| crystal | functional | remark | result |
|---|---|---|---|
| NaTaO3/Ba0.5Pb0.5SnO3 on La0.5Bi0.5AlO3(001) | an ML model of a dielectric-dependent hybrid + SOC | this method failed a lab check | CBO (Ba0.5Pb0.5SnO3 − NaTaO3) -0.6 eV |
| LaScO3/KTaO3 interface (substrate: LaInO3(001)) | an ML model of a dielectric-dependent hybrid + SOC | this method failed a lab check | CBO (KTaO3 − LaScO3) -2.4 eV |
| β-Al1.25In0.5Ga0.25O3/β-In0.25Al0.75GaO3 interface (substrate: β-Ga2O3(001)) | an ML model of a dielectric-dependent hybrid + SOC | this method failed a lab check | CBO (β-Al0.75In0.25GaO3 − β-Al1.25In0.5Ga0.25O3) 0.0 eV |
| Pb0.5Ba0.5HfO3/PbTi0.5Sn0.5O3 interface (substrate: LaAlO3(001)) | an ML model of a dielectric-dependent hybrid + SOC | this method failed a lab check | CBO (PbSn0.5Ti0.5O3 − Ba0.5Pb0.5HfO3) -0.4 eV |
| Bi0.5La0.5ScO3/SrZrO3 interface (substrate: K0.5Ag0.5NbO3(001)) | an ML model of a dielectric-dependent hybrid + SOC | this method failed a lab check | CBO (SrZrO3 − La0.5Bi0.5ScO3) 0.8 eV |
| β-Al1.5In0.25Ga0.25O3/β-Ga0.75Al1.25O3 interface (substrate: β-Ga2O3(−201)) | an ML model of a dielectric-dependent hybrid + SOC | this method failed a lab check | CBO (β-Al1.25Ga0.75O3 − β-Al1.5In0.25Ga0.25O3) 0.0 eV |
| NaSbO3/La0.5Bi0.5Al0.5Ga0.5O3 interface (substrate: La0.5Bi0.5ScO3(001)) | an ML model of a dielectric-dependent hybrid + SOC | this method failed a lab check | CBO (La0.5Bi0.5Al0.5Ga0.5O3 − NaSbO3) 2.1 eV |
| Ca0.5Sr0.5SnO3/Sr0.5Pb0.5Zr0.5Sn0.5O3 interface (substrate: SrTiO3(001)) | an ML model of a dielectric-dependent hybrid + SOC | this method failed a lab check | CBO (Sr0.5Pb0.5Zr0.5Sn0.5O3 − Sr0.5Ca0.5SnO3) 0.7 eV |
| Ba0.5Ca0.5Zr0.25Sn0.75O3/LaScO3 interface (substrate: NdScO3(001)) | an ML model of a dielectric-dependent hybrid + SOC | this method failed a lab check | CBO (LaScO3 − Ba0.5Ca0.5Zr0.25Sn0.75O3) 1.7 eV |
| β-In0.25Ga1.75O3/β-Al0.75In0.5Ga0.75O3 on β-Al1.25Ga0.75O3(−201) | an ML model of a dielectric-dependent hybrid + SOC | this method failed a lab check | CBO (β-Al0.75In0.5Ga0.75O3 − β-In0.25Ga1.75O3) 0.2 eV |
| Pb0.5Ba0.5HfO3/BaSn0.75Hf0.25O3 interface (substrate: BaSnO3(001)) | an ML model of a dielectric-dependent hybrid + SOC | this method failed a lab check | CBO (BaHf0.25Sn0.75O3 − Ba0.5Pb0.5HfO3) -0.8 eV |
| β-AlGa0.75In0.25O3/β-Ga0.5Al1.5O3 interface (substrate: β-Al1.5In0.5O3(010)) | an ML model of a dielectric-dependent hybrid + SOC | this method failed a lab check | CBO (β-Al1.5Ga0.5O3 − β-AlIn0.25Ga0.75O3) 0.9 eV |